1. β-Al0.25In0.5Ga1.25O3/β-(AlxGa1−x)2O3 (x = 0.375) interface, (010) orientation, at the in-plane lattice constant of β-Al0.75In0.25GaO3: an ML model of a dielectric-dependent hybrid+SOC (remark: this method failed a lab check) hole barrier from the first layer into the second 0.13 eV
2. film of F-43m BeSe(110) on Pnnm RuP2(101): ML-r²SCAN+rVV10 with HSE06 band edges valence offset (film less substrate) -0.94 eV
3. 88.9SiO2-7.8La2O3-3.3Y2O3 glass (mol%): an ML model of a learned potential density 2.94 g/cm³
4. P-3m1 HfSe2(0001) on Pca21 HfO2(100): ML-r²SCAN+rVV10 with HSE06 band edges valence offset (film less substrate) 2.52 eV
5. amorphous Si73Ta18Mg9 oxynitride with 19% N: ML-DFT-r2SCAN (remark: a learned potential made the glass) formation energy -2.49 eV/atom
6. Sn22O13Se65 glass: ML-r²SCAN+rVV10 (remark: a learned potential made the glass) Young's modulus 21.5 GPa
7. 31.1Ga2O3-24.4La2O3-31.9SiO2-12.6Ta2O5 glass (mol%): ML-r²SCAN+rVV10 (remark: a learned potential made the glass) formation energy -2.94 eV/atom
8. P6_3/mmc AuSn(10-11) on a Fd-3m Si(110) substrate: ML-r²SCAN+rVV10 with HSE06 band edges (remark: this method failed a lab check) electron barrier 0.70 eV